Approximate values: calculated results with some random noise added.

We report the approximate r²SCAN (Ansatz, unrelaxed) electron barrier height shift for S-doped a-Ti0.50(Si,Ge)0.50/Si0.5Ge0.5 contact sample 12 (dopant on Si site 1, plane 1, coordination: 2 Ge + 2 Si) as about -0.76 eV.
The ΦBn that approximate r²SCAN with HSE06 band edges assigns to Pt2Sn3 on 6H-SiC(000-1) (remark: this method failed its lab check) is 0.89 eV.
As for vanadium migration by the vacancy mechanism in Au (Fm-3m, fcc, on Au's site, paired with a vacancy of Au), the diffusion activation energy with approximate DFT (r2SCAN) comes out at 1.8 eV.
The approximate PBE0 value of the ε(+1/0) − Ev for the titanium–silicon complex (Ti_Si–Si_N) in β-Si3N4 is 2.83 eV.
The Em (3D) obtained with approximate DFT (r2SCAN) for migration of the Ge_Ni–V_Ni pair in Ni is 1.1 eV.
If you need the Em (3D) for interstitial germanium diffusion in ZnSe (2+ charge state), approximate hybrid DFT (HSE06) gives about 0.52 eV.
Our approximate DFT (r2SCAN) estimate of the E_seg,min for Hf in an hcp Co matrix (T = 600 K) is about -0.83 eV.
Based on approximate DFT (r2SCAN), the grain boundary segregation free energy for Re solute in Co at 450 K is estimated at -0.26 eV.
For reference, the approximate r²SCAN (VASP, relaxed, spin orbit: False) electron barrier height shift for the In-on-Si defect in atomic layer 2 (site 1, next to 4 Si atoms) of the Si/amorphous Ti0.50Si0.50 junction, sample 1 is about 0.2 eV.
Going by approximate hybrid DFT (HSE06), the Ec − ε(+2/0) for the vacancy–sulfur complex (V_As–S_As) in GaAs (remark: the host may rearrange around S_As–v_As(0); S_As–v_As can rearrange into a lower defect) should be about 0.5 eV.
For the metastable Ec − ε(+2/+1) of the hydrogen–germanium complex (H_i–Ge_La) in hexagonal La2O3 (P-3m1, no. 164), approximate hybrid DFT (HSE06) yields 0.63 eV.
When interstitial aluminum diffusion in hexagonal La2O3 (1+ charge state) (remark: The lowest form's or the saddle's largest moves, in the smaller cell and then in HSE06, add up to over 0.8 Å, so HSE06's value is less sure) is treated with approximate hybrid DFT (HSE06), the migration energy barrier Em parallel to the (0 0 1) plane is 0.89 eV.
Note that the approximate r²SCAN (VASP, relaxed) segregation energy E_seg from the bulk for the Ga-on-Si defect in atomic layer 2 (site 1, next to 4 Si atoms) of the Si/amorphous Ti0.50Si0.50 junction, sample 14 is -0.75 eV.
What does approximate DFT (r2SCAN) give for the energy change on moving the impurity from the main interface site to the Ge site in the bulk of Si0.75Ge0.25 of substitutional S on Ge or Si sites at the Si0.75Ge0.25/Si(110) interface (areal density 1.19 × 10¹⁴ cm⁻²) (remark: the alloy is an ordered stand-in)? -0.05 eV.
With exchange and correlation described by approximate DFT (r2SCAN), the grain boundary segregation free energy for Se solute in Ru at 550 K is about -1.4 eV.
Entry for GeS(100)/DyNiSb(110) (remark: 4f levels left out): approximate r²SCAN+rVV10 with HSE06 band edges valence band step from DyNiSb to GeS = -1.49 eV.
